Values estimated by a neural network for real and hypothetical materials.

When cubic CuBa₂SbO₆ (space group Fm3̄m, cubic) is calculated with ML-r²SCAN and HSE06, the static ε$_{r}$ is 26.5.

When Ca-site Li (Li$_{Ca}$) in monoclinic CaPbSiO$_{5}$ (space group C2/c) is calculated with ML-HSE (remark: further charges may be stable), the (0/1−) level relative to the valence band maximum is 0.93 eV.

We ran an ML model of a dielectric-dependent hybrid + SOC on β-Al$_{0.75}$In$_{0.25}$GaO$_{3}$/β-Al$_{0.75}$In$_{0.5}$Ga$_{0.75}$O$_{3}$ grown on β-Ga$_{2}$O$_{3}$(010) (remark: this method failed a lab check) and found that its CBO (β-Al$_{0.75}$In$_{0.5}$Ga$_{0.75}$O$_{3}$ relative to β-Al$_{0.75}$In$_{0.25}$GaO$_{3}$) is -0.56 eV.

We ran ML-r²SCAN with HSE06 band edges on a Ge vacancy defect (Vac$_{Ge}$) in trigonal InGeO$_{3}$ (space group P-31m) (in the growth that favours it most) (remark: further charges may be stable) and found that its formation energy ΔE$_{f}$ with the Fermi level at the center of the bandgap is 7.59 eV.

When ScPtSb(110) contacted by monoclinic MoO$_{2}$(010) is calculated with ML-r²SCAN+rVV10 with HSE06 band edges (remark: this method failed a lab check), the φ$_{Bn}$ is 0.85 eV.

We ran ML-HSE on rhombohedral HoIrSe$_{3}$ (space group R3c) (remark: 4f levels left out) and found that its predicted bandgap is 1.35 eV.

When MgSn4 (space group R-3m) is calculated with ML-r²SCAN, the formation energy is 0.06 eV atom⁻¹.

We ran ML-r²SCAN on YZrScNb (space group P4/nmm) and found that its intraband plasma energy at the r2SCAN level is 3.04 eV.

When monolayer InSe on Pt3Sn(111) is calculated with ML-r²SCAN+rVV10, the unrelaxed work of adhesion is 0.57 J/m^2.

When the PdSn/F-terminated diamond(001) contact is calculated with ML-r²SCAN with HSE06 band edges (remark: this method failed a lab check), the φ$_{Bn}$ is 1.38 eV.

When the (001) surface of NaBiTeS (space group P21/m) is calculated with ML-r²SCAN+rVV10, the surface energy is 0.37 J/m^2.

When tetragonal Ti₂RbKO₅ (space group I4̄, tetragonal) is calculated with ML-r²SCAN, the bulk elastic modulus is 39.8 GPa.

We ran ML-r²SCAN+rVV10 on Fm-3m NaCl(100) on Pnma IrSi(010) (remark: this method failed a lab check) and found that its ideal work of separation (W$_{sep}$) is 0.43 J/m^2.

When a two-layer NbCoSe$_{4}$ slab is calculated with ML-r²SCAN+rVV10 (remark: this method failed a lab check), the work of adhesion (W$_{ad}$) is 0.357 J/m^2.

We ran ML-r²SCAN on tetragonal Ca$_{2}$MgAu$_{4}$Al$_{3}$ (space group P-4m2) and found that its bulk elastic modulus is 80 GPa.

When melt-quenched amorphous Ga-As-Sb (20 at.% As and 12 at.% Sb, balance Ga) is calculated with ML-r²SCAN+D3 (remark: a learned potential made the glass), the formation energy E$_{f}$ is -0.33 eV atom⁻¹.

We ran ML-r²SCAN on the rhombohedral Ba$_{11}$Si$_{24}$As (22-43) surface (space group R-3m) and found that its work function is 3.14 eV.

We ran ML-r²SCAN+rVV10 with HSE06 band edges on K$_{3}$Sb(10-10) with a TbPO$_{4}$(100) overlayer, lattice match 2 (remark: 4f levels left out) and found that its VBO (TbPO$_{4}$ relative to K$_{3}$Sb) is -5.07 eV.

When the orthorhombic BiLi₂Rb (1 3 0) surface (space group Pmmn, orthorhombic) is calculated with ML-r²SCAN, the surface energy is 0.35 J/m^2.

We ran ML-r²SCAN on CrPt/a-ZrO$_{2}$ (remark: a learned potential made the glass) and found that its unrelaxed W$_{sep}$ is 2.66 J/m^2.

When monoclinic Ca$_{2}$VO$_{3}$(AsO$_{4}$) (space group Cm) (temperature: 300) is calculated with ML-r²SCAN, the isotropic average of the lattice thermal conductivity tensor at room temperature without isotopic disorder (phonon Boltzmann equation, r2SCAN meta-GGA) is 2.72 W m-1 K-1.

When orthorhombic CsLiCdP$_{2}$O$_{7}$ (space group Pmc2$_{1}$) is calculated with ML-r²SCAN (remark: without LO-TO splitting), the maximum zone-center phonon frequency (no LO-TO splitting) is 1202 cm-1.

We ran ML-HSE on the rhombohedral Ba$_{2}$La$_{2}$CuTe$_{2}$O$_{12}$ (0001) surface (space group R-3) (from the bulk band edges) and found that its ionization potential is 5.52 eV.

We ran ML-r²SCAN on orthorhombic Rb$_{2}$Sb(IO$_{3}$)$_{5}$ (space group Aem2) and found that its m$_{h}$* is 4.3 m₀.